Estimates for ideal, clean interfaces

At the ML-predicted r2SCAN+rVV10 level, a Pmmn TaNi₃(100)/R3̄ Pd₂₀Te₇(112̄0) stack shows a work of interfacial separation of 3.28 J/m2. According to ML-predicted r2SCAN+rVV10, Pm-3m Pd3Sn(110) on P21/m In6S7(100) (remark: this method failed a lab check: work of separation) has a work of interfacial separation of 1.78 J/m2. According to ML-predicted r2SCAN+rVV10, a P4₂/mnm CoGa₃(100)/Fm3̄m Ni(111) stack has a work of interfacial separation of 3.42 J/m2. According to ML-predicted r2SCAN+rVV10, a P2₁/m Nb₂Se₃(101̄)/Pm3̄m LaSn₃(100) stack has a work of interfacial separation of 1.19 J/m2. According to ML-predicted r2SCAN+rVV10, a P4₂/mnm ZnF₂(110)/Fd3̄m Ag₂MoO₄(110) stack has a work of interfacial separation of 0.67 J/m2. At the ML-predicted r2SCAN+rVV10 level, Ir(001)/ZnF₂(110) (remark: this method failed a lab check: a work of adhesion's change between two substrates) shows a work of separation (WoS) of 0.8 J/m2. According to ML-predicted r2SCAN+rVV10, C2/m Nb2Se(100) on P-4m2 AlGaAs2(112) [zincblende (110)] (remark: this method failed a lab check: work of separation) has a work of interfacial separation of 1.08 J/m2. According to ML-predicted r2SCAN+rVV10, Fd-3m LaPt2(111) on P3221 SiO2(10-10) (remark: this method failed a lab check: work of separation) has a work of interfacial separation of 3.37 J/m2. According to ML-predicted r2SCAN+rVV10, R-3m PtTe(0001) on Fd-3m NdMg2(111) has a work of interfacial separation of 1.94 J/m2. At the ML-predicted r2SCAN+rVV10 level, a P6₃/mmc ZrNi₃(101̄1)/P4/nmm ZrSiSe(001) stack shows a work of interfacial separation of 1.91 J/m2. According to ML-predicted r2SCAN+rVV10, an I4/mcm CoSn₂(100)/I4/mcm W₂B(211) stack has a work of interfacial separation of 2.66 J/m2. At the ML-predicted r2SCAN+rVV10 level, Fm-3m ZrN(100) on Pm-3m TmIn3(111) shows a work of interfacial separation of 1.62 J/m2. At the ML-predicted r2SCAN+rVV10 level, an I4₁/amd WB(001)/I4/mmm Mn₂Au(001) stack shows a work of interfacial separation of 3.73 J/m2. According to ML-predicted r2SCAN+rVV10, Fd-3m Bi2Ru2O7(110) on Pm-3m BaNbO3(110) has a work of interfacial separation of 2.4 J/m2. According to ML-predicted r2SCAN+rVV10, a P4/mmm TaRu(101)/I4̄2d AgGaS₂(110) stack (remark: this method failed a lab check: work of separation) has a work of interfacial separation of 2.39 J/m2. According to ML-predicted r2SCAN+rVV10, P4132 Nb3Al2C(100) on P4132 Mo3Al2C(100) has a work of interfacial separation of 5.23 J/m2. According to ML-predicted r2SCAN+rVV10, Ni(111)/MoSi-ended Mo₃Si(001) (remark: this method has passed no lab check, and failed one on pairs that react) has a work of separation (WoS) of 4.62 J/m2. According to ML-predicted r2SCAN+rVV10, P43212 ZnP2(001) on Pca21 ZrO2(100) has a work of interfacial separation of 0.93 J/m2. At the ML-predicted r2SCAN+rVV10 level, a Pm3̄m BaMoO₃(111)/Pm3̄m HfIr₃(111) stack shows a work of interfacial separation of 4.65 J/m2. At the ML-predicted r2SCAN+rVV10 level, a P3̄m1 TiTe₂(0001)/Cmce CoGe₂(111) stack shows a work of interfacial separation of 0.62 J/m2. At the ML-predicted r2SCAN+rVV10 level, a Fm3̄m Cu(111)/Fm3̄m CaTe(100) stack (remark: this method failed a lab check: work of separation) shows a work of interfacial separation of 0.99 J/m2. At the ML-predicted r2SCAN+rVV10 level, Pd(001)/YPO₄(100) (remark: this method failed a lab check: a work of adhesion's change between two substrates) shows a work of separation (WoS) of 0.92 J/m2. According to ML-predicted r2SCAN+rVV10, Pnma MgB4(001) on P4/nmm BaHCl(001) has a work of interfacial separation of 0.62 J/m2. According to ML-predicted r2SCAN+rVV10, an Imma BaAg₂(011)/Fm3̄m Ag(111) stack has a work of interfacial separation of 1.46 J/m2. At the ML-predicted r2SCAN+rVV10 level, a R3m BaTiO₃(112̄0)/Pnma NdRhO₃(001) stack shows a work of interfacial separation of 2.5 J/m2. According to ML-predicted r2SCAN+rVV10, a Fd3̄m ZrW₂(100)/Pm3̄m TiIr₃(110) stack has a work of interfacial separation of 6 J/m2. At the ML-predicted r2SCAN+rVV10 level, P21/c MoO2(010) on Pm-3n Mo3Si(110) shows a work of interfacial separation of 2.99 J/m2. According to ML-predicted r2SCAN+rVV10, Fm-3m SnF3(100) on I4/m Ba2CaWO6(110) has a work of interfacial separation of 1.51 J/m2. At the ML-predicted r2SCAN+rVV10 level, Pnma PrScO3(100) on P2/c GdTaO4(001) shows a work of interfacial separation of 1.91 J/m2. At the ML-predicted r2SCAN+rVV10 level, Pm-3n W(100) on P63/mmc MnAs(10-11) shows a work of interfacial separation of 3.56 J/m2. At the ML-predicted r2SCAN+rVV10 level, an I4/mmm In(110)/R3̄m B₆O(011̄2) stack (remark: this method failed a lab check: work of separation) shows a work of interfacial separation of 2.1 J/m2. According to ML-predicted r2SCAN+rVV10, an I4mm BaSrTi₂O₆(110) [perovskite (100)]/Cmcm La₃TaO₇(100) stack has a work of interfacial separation of 1.68 J/m2.